Cu4 Ga1 Sc1 Ti1 Zn1 (space group P4/mmm, #123) / ML-r2SCAN meta-GGA / plasma frequency 4.3 eV
Au3 Pt4 Sr1 Th2 (space group P-4m2, #115) / ML-r2SCAN+rVV10 / plasma frequency 3.5 eV
Fe2 Nb1 Ni1 (space group P4/mmm, #123) / ML-r2SCAN meta-GGA / plasma frequency 4.4 eV
Ga6 La5 Mo4 Rh10 (space group P4/nmm, #129) / ML-r2SCAN meta-GGA / plasma frequency 2.3 eV
Ca3 Ga4 Sn1 (space group P-3m1, #164) / ML-r2SCAN meta-GGA / plasma frequency 2.2 eV
Mn2 Mo3 Nb3 Sc1 Ti3 (space group F-43m, #216) / ML-r2SCAN meta-GGA / plasma frequency 3.0 eV
Eu1 Pt1 Te5 Ti1 (space group Cmmm, #65) / ML-r2SCAN meta-GGA / plasma frequency 2.5 eV
Cu3 Ga3 Ni8 Pt12 V2 (space group I-4m2, #119) / ML-r2SCAN meta-GGA / plasma frequency 3.0 eV
I3 La2 V6 (space group P-62m, #189) / ML-r2SCAN meta-GGA / plasma frequency 1.6 eV
Y3Pt7Ge2 (space group Cmmm) / ML-r2SCAN meta-GGA / plasma frequency 3.5 eV
Pb1 W3 (space group Pm-3n, #223) / ML-r2SCAN meta-GGA / plasma frequency 5.1 eV
Ag2 Cl1 F3 (space group Pm, #6) / ML-r2SCAN+rVV10 / plasma frequency 1.4 eV
Cu1 P1 Ta4 (space group P4/mcc, #124) / ML-r2SCAN meta-GGA / plasma frequency 3.1 eV
Cu9 Ge1 Pt9 (space group P1, #1) / ML-r2SCAN meta-GGA / plasma frequency 4.3 eV
CaCrN (space group P42/mmc) / ML-r2SCAN meta-GGA / plasma frequency 2.6 eV
Au1 Pd23 Sb12 Te12 (space group Immm, #71) / ML-r2SCAN meta-GGA / plasma frequency 3.3 eV